ordered KTa<sub>0.5</sub>Nb<sub>0.5</sub>Te<sub>2</sub> [P-6m2] by ML-r2SCAN+rVV10 -> elastic stiffness constant C<sub>13</sub> 27 GPa
ScGaPd<sub>6</sub> [P4/mmm] by ML-DFT (r2SCAN) -> elastic stiffness constant C<sub>13</sub> 152 GPa
C8H4K2O4 [P21/c] by ML-r2SCAN+rVV10 -> elastic stiffness constant C<sub>13</sub> 15 GPa
NiNb<sub>4</sub>Te<sub>8</sub> [P6<sub>3</sub>/mmc] by ML-DFT (r2SCAN) -> elastic stiffness constant C<sub>13</sub> 28 GPa